Estimates from a network trained on simulations for real and hypothetical materials (not simulated directly)

crystal; functional; γ_int [J/m^2]
ScB2/Ga2AsP (001) interface; ML-r2SCAN meta-GGA; 0.75